# Machine-learning estimates for materials that may not exist (not first-principles results)

P6$_3$/mmc VP (10-10) contact on I4/mmm Bi$_2$O$_2$Te (103) | ML-r²SCAN+rVV10 with HSE06 band edges (remark: this method failed a lab check) | hole barrier 0.62 eV